Estimated by a model fitted to DFT

ML-estimated HSE06 gives vanadium in an interstitial position next to Cu in an interstitial position in 4H-SiC (remark: shallow levels aren't counted) a transition level above valence band (0/-1) of 2.98 eV.
ML-HSE06 gives C on the O site next to B on the Hf site (CO–BHf) in o-HfO2 (Pca21) (remark: shallow levels aren't counted) a transition level above valence band (+5/+3) of 2.37 eV.